the Ba-Mg-Sn compound BaMg4Sn12 (Im-3) was studied in ML-DFT-r2SCAN, where its square root of the mean-square Fermi velocity equals 5.34 ×10⁵ m/s.